ML-r2SCAN predicts that Sr2MnAs3 in P-3m1 has a width of the energy range where the principal components of Re ε differ in sign of 0.07 eV.

ML-r2SCAN gives Mg2Ir4Ge3Al in P-4m2 a width of the energy range where the principal components of Re ε differ in sign of 0.00 eV.

ML-r2SCAN predicts that Ca5N4Ge in P4/mmm has a width of the energy range where the principal components of Re ε differ in sign of 0.87 eV.

ML-r2SCAN gives V2Mo8Zn in C2/m a width of the energy range where the principal components of Re ε differ in sign of 0.00 eV.

ML-r2SCAN predicts that Cu15Ag8Sb3Au4 in Pmm2 has a width of the energy range where the principal components of Re ε differ in sign of 0.00 eV.

ML-r2SCAN predicts that LaZr14Mn4Ni21Sn13 in P-4m2 has a width of the energy range where the principal components of Re ε differ in sign of 0.00 eV.

ML-r2SCAN predicts that Sr4Sc2VZn6Pt13 in Pmmn has a width of the energy range where the principal components of Re ε differ in sign of 0.00 eV.

ML-r2SCAN+rVV10 gives HfZr12Bi3 in Pmmm a width of the energy range where the principal components of Re ε differ in sign of 0.00 eV.

ML-r2SCAN gives SrPd3ZnB in P6/mmm a width of the energy range where the principal components of Re ε differ in sign of 0.00 eV.

ML-r2SCAN predicts that Zr5O2N in Cm has a width of the energy range where the principal components of Re ε differ in sign of 0.00 eV.

ML-r2SCAN gives ScPa2P in P3_212 a width of the energy range where the principal components of Re ε differ in sign of 0.00 eV.

ML-r2SCAN gives SrAg3Zn2 in Imma a width of the energy range where the principal components of Re ε differ in sign of 0.00 eV.

ML-r2SCAN gives Ca3Al2Nb2 in Immm a width of the energy range where the principal components of Re ε differ in sign of 0.00 eV.

ML-r2SCAN gives Pt3AgGa2 in P4/mmm a width of the energy range where the principal components of Re ε differ in sign of 0.00 eV.

ML-r2SCAN gives ScAg2AlGe in P4/mmm a width of the energy range where the principal components of Re ε differ in sign of 0.00 eV.

ML-r2SCAN predicts that BaSr4Mg in P4/mmm has a width of the energy range where the principal components of Re ε differ in sign of 0.00 eV.

ML-r2SCAN predicts that In2Fe5CoNi in P6/mmm has a width of the energy range where the principal components of Re ε differ in sign of 0.00 eV.

ML-r2SCAN gives Zr6Sc6ZnTe2PdS2 in P4mm a width of the energy range where the principal components of Re ε differ in sign of 0.00 eV.

ML-r2SCAN predicts that LaScC2 in C2/m has a width of the energy range where the principal components of Re ε differ in sign of 0.00 eV.

ML-r2SCAN gives V4SiC2Se in P-6m2 a width of the energy range where the principal components of Re ε differ in sign of 0.00 eV.

ML-r2SCAN gives HoPdGa5 in P4/mmm a width of the energy range where the principal components of Re ε differ in sign of 0.00 eV.

ML-r2SCAN gives Y2Cu7Al12 in P-3 a width of the energy range where the principal components of Re ε differ in sign of 0.00 eV.

ML-r2SCAN gives La2Ga3Ag4Au2 in P-62m a width of the energy range where the principal components of Re ε differ in sign of 0.00 eV.

ML-r2SCAN predicts that Ba3In3Pd3Pt9Rh2Au4 in R3m has a width of the energy range where the principal components of Re ε differ in sign of 0.00 eV.

ML-r2SCAN gives Pr2Zn2Ga3 in Cmcm a width of the energy range where the principal components of Re ε differ in sign of 0.00 eV.

ML-r2SCAN gives SrNi in Pnma a width of the energy range where the principal components of Re ε differ in sign of 0.00 eV.

ML-r2SCAN+rVV10 gives CaY4ThAs2Rh2S2 in P2/m a width of the energy range where the principal components of Re ε differ in sign of 0.00 eV.

ML-r2SCAN gives Ba2MgPt2 in Immm a width of the energy range where the principal components of Re ε differ in sign of 0.00 eV.

ML-r2SCAN predicts that LaZnAg2Pt in P63mc has a width of the energy range where the principal components of Re ε differ in sign of 0.00 eV.

ML-r2SCAN gives Ce5Pb3I in C2/m a width of the energy range where the principal components of Re ε differ in sign of 0.00 eV.

ML-r2SCAN gives Nb6HfIr in Amm2 a width of the energy range where the principal components of Re ε differ in sign of 0.00 eV.

ML-r2SCAN gives CaSrCuSi3 in Fmmm a width of the energy range where the principal components of Re ε differ in sign of 0.00 eV.